Neural-network predictions for possibly hypothetical materials (not first-principles results):

GeMoO5 [C2/c]
functional: ML-hybrid DFT (HSE06)
high-frequency relative permittivity: 4.26

Sc2AlN3 [P-6m2, no. 187], aluminum–nitrogen anti-site defect pair, charge: 0
functional: ML-DFT (r2SCAN)
ΔE for site exchange of a nearby atom pair: 9.76 eV

BaSbS2F [P-1, no. 2]
functional: ML-r2SCAN+rVV10
incompressibility: 30.3 GPa

Nb6C5 on top of AlAs(110)
functional: ML-DFT (r2SCAN)
energy per unit interface area: 1.41 J m-2

Sc8Sb4Se3(100) surface [C2/m, no. 12]
functional: ML-r2SCAN+rVV10
electron work function: 3.45 eV

K2CaThF8 [I-4m2]
functional: ML-DFT (r2SCAN)
high-frequency relative permittivity: 2.20

HfPd3 on top of AlP(110)
functional: ML-r2SCAN with HSE06 band edges
remark: this method failed a lab check
electron Schottky barrier: 0.75 eV

Rb2Na4Hf2GeF18 [P-3m1, no. 164]
functional: ML-hybrid DFT (HSE06)
high-frequency relative permittivity: 1.94

Ge6Cr2Al [C2/m, no. 12]
functional: ML-DFT (r2SCAN)
shear modulus: 54 GPa

Sc2ZrRu [Pm-3n]
functional: ML-DFT (r2SCAN)
shear modulus: 26.6 GPa

Nb2InAg3Bi3Se10 [I-42m]
functional: ML-r2SCAN+rVV10
ωp: 1.56 eV

NbPd3 on CdTe(001)
functional: ML-DFT (r2SCAN)
energy per unit interface area: 0.65 J m-2

amorphous silicon aluminum titanium lanthanum oxide (Al/(Si+Al+Ti+La) = 0.27, Ti/(Si+Al+Ti+La) = 0.11, La/(Si+Al+Ti+La) = 0.04)
functional: ML-DFT (r2SCAN)
remark: a learned potential made the glass
predicted electronic band gap taking tail states into account: 3.19 eV

Zn4TeSe3 [P-43m], Se migration by the interstitial mechanism, path: the easiest
functional: ML-r2SCAN+rVV10 on a learned potential's paths
migration barrier: 0.50 eV

Mg3NbFe4 [I4mm, no. 107]
functional: ML-DFT (r2SCAN)
incompressibility: 77 GPa

KMn3O2(101) surface [P2_1/m, no. 11]
functional: ML-DFT (r2SCAN)
specific surface energy: 0.48 J m-2